# Machine-learning estimates for materials that may not exist (not calculations)

Within ML-r2SCAN+rVV10, the layered boron nitride-type BN(0001)/Re(0001) interface (remark: this method failed a lab check) is found to have an ideal work of separation of 0.62 J m-2.

Pd(001) on Ti-ended Ti2SnC(0001) (211 MAX structure) was studied in ML-r2SCAN+rVV10 (remark: this method failed a lab check), where its ideal work of separation equals 5.77 J m-2.

Within ML-r2SCAN+rVV10, the Sr-terminated SrHfO3(101)/TiN(001) interface (remark: this method failed a lab check) is found to have an ideal work of separation of 1.04 J m-2.

Within ML-r2SCAN+rVV10, the Ta2C(01−11)/Au(001) interface (remark: this method failed a lab check) is found to have an ideal work of separation of 3.22 J m-2.